Approximate values from a learned model for materials that may not exist:

crystal  space group  method  resistivity × MFP along the best axis [×10⁻¹⁶ Ω m²]
Sc8SnBi2  Immm  ML-DFT-r2SCAN  23.0